Surrogate-model predictions

With ML-estimated r2SCAN+rVV10, we obtain for a tin(100)/Sr-ended strontium molybdate(IV) (001) stack (remark: this method has passed no lab check, and failed one on pairs that react) a work of separation of 0.99 J/m².
With ML-estimated r2SCAN+rVV10, we obtain for R-3c aluminum fluoride (01-12) on Pnma SrGd2O4(001) a work of separation of 1.1 J/m².
Calculations on Fm-3m nickel disilicide (111) on I41/a calcium molybdate (112) with ML-estimated r2SCAN+rVV10 (remark: this method failed a lab check: work of separation) yield a work of separation of 0.84 J/m².
Calculations on I-42m V3S(100) on Pnma palladium monosilicide (111) with ML-estimated r2SCAN+rVV10 yield a work of separation of 3.04 J/m².